Machine-learning estimates, not calculations

When a Hf–Al defect pair (Hf<sub>Cd</sub>–Al<sub>Cd</sub>) in cubic CdTe is calculated with surrogate hybrid DFT (HSE06), the association energy for Al<sub>Cd</sub><sup>•</sup> + Hf<sub>Cd</sub><sup>••</sup> -> (Al<sub>Cd</sub>-Hf<sub>Cd</sub>)<sup>•••</sup> (isolated defects minus complex) is -0.46 eV. We ran ML-predicted hybrid DFT (HSE06) on a Hf–Ca defect pair (Hf<sub>La</sub>–Ca<sub>La</sub>) in hexagonal La<sub>2</sub>O<sub>3</sub> and found that its association energy for neutral pair from neutral constituents (isolated defects minus complex) is 4.6 eV. We ran ML-predicted hybrid DFT (HSE06) on a Sc–N defect pair (Sc<sub>Hf</sub>–N<sub>O</sub>) in monoclinic HfO<sub>2</sub> in P2<sub>1</sub>/c and found that its association energy for neutral pair from neutral constituents (isolated defects minus complex) is 1.64 eV. When Na on Mg's site next to Te on O's site in MgO in Fm-3m is calculated with surrogate hybrid DFT (HSE06), the association energy for Na<sub>Mg</sub>′ + Te<sub>O</sub><sup>••••</sup> -> (Na<sub>Mg</sub>-Te<sub>O</sub>)<sup>•••</sup> (isolated defects minus complex) is 2.41 eV.